These calculated values have been blurred a little, so none is exact

bixbyite In2O3, Ge on In's site next to Sn on In's site by approximate HSE06 -> binding energy in the neutral charge state -0.8 eV
monoclinic HfO2, one Al atom in place of a host Hf atom with Ta substituting for Hf as its nearest neighbour by approximate HSE06 -> neutral complex dissociation energy 4.38 eV
m-ZrO2, N on the O site next to a H atom at an interstitial site by approximate HSE06 (remark: N_O–H_i(+6) may not be converged) -> binding energy at E_F = the host's own trapped hole's level -0.44 eV
α-Al2O3, calcium substituting for aluminum next to a fluorine atom occupying an oxygen site by approximate HSE06 -> binding energy (positive if they attract) (Ca_Al(-1) + F_O(-1) → Ca_Al–F_O(-2)) 0.31 eV
zircon, ZrSiO4, P on Si's site next to a vacancy of O by approximate HSE06 -> reaction energy gain for P_Si(+1) + v_O(0) → P_Si–v_O(+1) 1.09 eV
cubic Y2O3 (space group Ia-3), Hf at an Y site paired with Si in place of one Y atom by approximate HSE06 -> binding energy for all-neutral constituents 1.59 eV
cuprite Cu2O, Cl on O's site next to Na on Cu's site by approximate HSE06 -> neutral-state association energy -0.12 eV
wurtzite GaN, C on the Ga sublattice with substitutional Cd on the Ga site as its nearest neighbour by approximate HSE06 -> binding energy of the pair in charge state +1 1.48 eV